Surrogate-model predictions

| formula | space group | case | functional | result |
|---|---|---|---|---|
| GaSb | F-43m | +1 state of Ta in interstitial configuration, zinc-blende | estimated r2SCAN | diffusion barrier 1.46 eV |
| rock-salt MgO | - | -2 state of Fe substituting Mg and migrating via a Mg vacancy | ML-predicted r2SCAN | migration barrier 1.99 eV |
| HfSiO4 | I41/amd | P migration by the interstitial mechanism, zircon-type, charge +3 | ML-HSE06 | kinetic barrier to long-range diffusion 1.62 eV |
| CaF2 | - | +1 state of Se_int, fluorite-type | surrogate HSE06 | migration enthalpy 1.2 eV |
| wurtzite AlN | - | As_i, q = +1 | estimated r2SCAN | hopping barrier for long-range diffusion 1.17 eV |
| SiC | - | -1 state of As atom at an interstitial site, 3C | ML-predicted HSE06 | migration energy 1.87 eV |
| La2O3 | P-3m1 | rhenium migration by the interstitial mechanism, hexagonal, charge +1 | surrogate r2SCAN | diffusion barrier 1.46 eV |
| monoclinic ZrO2 | - | C on the O site paired with a O vacancy [-2] | surrogate r2SCAN | activation energy for migration 2.81 eV |
| ZnTe | - | Pd_i carrying total charge 0, zinc-blende | ML-predicted r2SCAN | activation energy for migration 0.4 eV |
| SnO | - | Mo in interstitial configuration in charge state +4, tetragonal | ML-estimated r2SCAN | diffusion barrier 1.2 eV |
| CdTe | F-43m | Sn on interstitial sites in charge state +4, zinc-blende | surrogate r2SCAN | migration enthalpy 1.3 eV |
| MoS2 | P63/mmc | migration of interstitial hydrogen, bulk 2H, charge +1 | ML-r2SCAN | migration enthalpy 0.55 eV |
| BAs | F-43m | mobile interstitial Pd in the 0 charge state, zinc-blende | surrogate HSE06 | rate-limiting migration barrier 1.07 eV |
| Al2O3 | R-3c | mobile interstitial Nb in charge state +2, corundum | ML-predicted r2SCAN | migration barrier 3.07 eV |
| TiO2 | I41/amd | Lu migration by the vacancy mechanism, anatase, on Ti's site, paired with a vacancy of Ti, charge -5 | surrogate HSE06 | kinetic barrier to long-range diffusion 2.47 eV |
| GeO2 | P42/mnm | migration of interstitial S, rutile, charge +2 | ML-estimated r2SCAN | migration energy 1.48 eV |
| In2O3 | Ia-3 | Mo migration by the interstitial mechanism, bixbyite, charge +3 | ML-HSE06 | hopping barrier for long-range diffusion 1.81 eV |
| ZnSe | F-43m | Mn migration by the interstitial mechanism, zinc-blende, charge +1 | surrogate r2SCAN | kinetic barrier to long-range diffusion 0.46 eV |
| diamond-cubic C | - | interstitial vanadium diffusion, +2 charge state | ML-estimated HSE06 hybrid DFT | migration barrier 2.28 eV |
| TaC | - | vacancy-mediated Ag_Ta (V_Ta partner), rock-salt | ML-predicted r2SCAN | kinetic barrier to long-range diffusion 4.37 eV |
| BeO | P63mc | F hopping via vacancies, wurtzite, on O's site, paired with a vacancy of O, charge +3 | estimated HSE06 | migration energy 2.78 eV |
| HfO2 | P21/c | N in interstitial configuration with charge -3, monoclinic | ML-r2SCAN | migration enthalpy 2.07 eV |
| garnet Y3Al5O12 | - | diffusing Sn interstitials, q = 0 | estimated HSE06 | kinetic barrier to long-range diffusion 0.7 eV |
| GaAs | F-43m | vacancy-mediated C diffusion, zinc-blende, on As's site, paired with a vacancy of As, charge -2 | ML-r2SCAN | activation energy for migration 2.58 eV |